B$_2$Bi$_4$S$_9$ in P$\bar{3}$c1 by ML-r²SCAN+rVV10 => mean linear thermal expansion at 300 K 11 ppm/K
BaNi$_4$Sr$_8$ in Ccce by ML-r²SCAN+U => mean linear thermal expansion at 300 K 18 ppm/K
LaLiN$_7$ScSr$_3$Zr$_2$ in P$\bar{1}$ by ML-r²SCAN, quasi-harmonic to first order => mean linear thermal expansion at 300 K by r2SCAN 11 10⁻⁶/K
Al3CoH4Os3Ru9 in Pm-3m by ML-r²SCAN, quasi-harmonic to first order => mean linear thermal expansion at 300 K by r2SCAN 8 10⁻⁶/K
C6H3OP in Pnma by ML-r²SCAN, quasi-harmonic to first order => mean linear thermal expansion at 300 K by r2SCAN 21 10⁻⁶/K
IrNi$_6$Zn$_2$ in C2/m by ML-r²SCAN, quasi-harmonic to first order => mean linear thermal expansion at 300 K by r2SCAN 12 10⁻⁶/K
C$_6$H$_{10}$O$_3$ in P2$_1$/c by ML-r²SCAN, quasi-harmonic to first order => mean linear thermal expansion at 300 K by r2SCAN 26 10⁻⁶/K
Ca$_2$O$_{16}$Zr$_7$ in R$\bar{3}$ by ML-r²SCAN => mean linear thermal expansion at 300 K 8 ppm/K
GePuZn in Pnma by ML-r²SCAN, quasi-harmonic to first order => mean linear thermal expansion at 300 K by r2SCAN 15 10⁻⁶/K
Cs$_2$SSnTe$_2$ in Pbcm by ML-r²SCAN+rVV10, quasi-harmonic to first order => mean linear thermal expansion at 300 K by r2SCAN 29 10⁻⁶/K
BaGaNdO$_4$ in P2$_1$2$_1$2$_1$ by ML-r²SCAN, quasi-harmonic to first order => mean linear thermal expansion at 300 K by r2SCAN 11 10⁻⁶/K
ScSnUY in F$\bar{4}$3m by ML-r²SCAN, quasi-harmonic to first order => mean linear thermal expansion at 300 K by r2SCAN 12 10⁻⁶/K
AgCd$_2$GaTe$_4$ in Pmn2$_1$ by ML-r²SCAN => mean linear thermal expansion at 300 K 7 ppm/K
B$_2$Sc in P6/mmm by ML-r²SCAN => mean linear thermal expansion at 300 K 6 ppm/K
In4Ge in I4/m by ML-r²SCAN, quasi-harmonic to first order => mean linear thermal expansion at 300 K by r2SCAN 26 10⁻⁶/K
Ge$_5$Sr$_3$ in P$\bar{6}$2m by ML-r²SCAN => mean linear thermal expansion at 300 K 17 ppm/K
InMg$_2$Pd in P6$_3$/mmc by ML-r²SCAN, quasi-harmonic to first order => mean linear thermal expansion at 300 K by r2SCAN 16 10⁻⁶/K
hexagonal Ge$_3$Nb$_5$ by ML-r²SCAN, quasi-harmonic to first order => mean linear thermal expansion at 300 K by r2SCAN 7 10⁻⁶/K
ordered ScAs$_{0.5}$P$_{0.5}$ in P6$_3$/mmc by ML-r²SCAN => mean linear thermal expansion at 300 K 10 ppm/K
Co$_6$Cu$_2$Ru$_3$Ti in I$\bar{4}$ by ML-r²SCAN+rVV10, quasi-harmonic to first order => mean linear thermal expansion at 300 K by r2SCAN 10 10⁻⁶/K
NiZr$_2$ in Pnma by ML-r²SCAN, quasi-harmonic to first order => mean linear thermal expansion at 300 K by r2SCAN 9 10⁻⁶/K
CaMgAl4 in F-43m by ML-r²SCAN, quasi-harmonic to first order => mean linear thermal expansion at 300 K by r2SCAN 18 10⁻⁶/K
Bf-BTi by ML-r²SCAN, quasi-harmonic to first order => mean linear thermal expansion at 300 K by r2SCAN 6 10⁻⁶/K
N$_2$O$_3$Zr$_3$ in P$\bar{3}$ by ML-r²SCAN => mean linear thermal expansion at 300 K 5 ppm/K
MgCrP2O7 in P-1 by ML-r²SCAN+U => mean linear thermal expansion at 300 K 9 ppm/K
Ta5N6 in P63/mcm by ML-r²SCAN => mean linear thermal expansion at 300 K 6 ppm/K
FeIr$_2$S$_4$ in Fd$\bar{3}$m by ML-r²SCAN => mean linear thermal expansion at 300 K 6 ppm/K
SbSi$_8$Ta$_7$ in F$\bar{4}$3m by ML-r²SCAN+rVV10, quasi-harmonic to first order => mean linear thermal expansion at 300 K by r2SCAN 6 10⁻⁶/K
SeSn in Pnma by ML-r²SCAN+rVV10 => mean linear thermal expansion at 300 K 13 ppm/K
F$_6$SrZr in R$\bar{3}$m by ML-r²SCAN+rVV10, quasi-harmonic to first order => mean linear thermal expansion at 300 K by r2SCAN 20 10⁻⁶/K
PtSi in Pnma by ML-r²SCAN, quasi-harmonic to first order => mean linear thermal expansion at 300 K by r2SCAN 9 10⁻⁶/K
Na2LiHf6As3N6 in P1 by ML-r²SCAN, quasi-harmonic to first order => mean linear thermal expansion at 300 K by r2SCAN 8 10⁻⁶/K